Estimates from a network trained on simulations for real and hypothetical materials (not first-principles results)

With ML-r²SCAN, we obtain for Fr4K6Rb5P5 (Cc) a clamped-ion permittivity ε_∞ computed with the r2SCAN functional of 6.22.